crystal & space group & case & theory & remark & result \\
\hline
InxGa1−xN (x = 0.3125)/InxAl1−xN (x = 0.1875) heterojunction (substrate: GaN(10−10)) & - & - & ML-HSE06 with spin–orbit coupling & this method failed a lab check & valence band offset (In0.3125Ga0.6875N relative to In0.1875Al0.8125N) 0.59 eV \\
Ir2NiCr & I4/mmm, no. 139 & - & ML-r²SCAN & - & predicted band gap 0.00 eV \\
Pa2CN(10-14) slab & R-3m, no. 166 & - & ML-RPBE & - & E_ads(O) from RPBE -1.93 eV \\
BaxSr1−xZrO3 (x = 0.5)/LaLuO3 heterojunction (substrate: SrSnO3(001)) & - & - & an ML model of a dielectric-dependent hybrid with spin–orbit coupling & this method failed a lab check & conduction band offset (LaLuO3 relative to Ba0.5Sr0.5ZrO3) 1.93 eV \\
In3Ba3N5 & R-3m, no. 166 & - & ML-HSE06 & - & predicted band gap 1.35 eV \\
RhDySi3 & I4mm, no. 107 & - & ML-r²SCAN & - & shear modulus μ 59 GPa \\
NiCuTl3HfO7 & Pmn21, no. 31 & - & ML-r²SCAN+U & - & effective mass of electrons 0.65 m₀ \\
MoPdO4 & Cmcm, no. 63 & - & ML-r²SCAN & - & ε∞ 5.03 \\
TlKO2 & R-3m, no. 166 & Cl incorporated on the O sublattice & ML-HSE06 & further charges may be stable & ε(+1/0) − Ev 2.09 eV \\
hexagonal NbN (10-10) on top of cubic LaZn (111) & - & - & ML-r²SCAN+rVV10 & this method failed a lab check & work of separation (WoS) 2.47 J m-2 \\
amorphous Se-Ge-Te (38 at.% Ge and 6 at.% Te, balance Se) & - & - & ML-r²SCAN with HSE06's shift & a learned potential made the glass; this method failed a lab check & predicted Eg (Tauc) 1.21 eV \\
InCsSb3P & Pnma, no. 62 & temperature: 300 & ML-r²SCAN & - & direction-averaged phonon thermal conductivity of the isotopically pure crystal at 300 K from the Boltzmann transport equation with r2SCAN 1.38 W/mK \\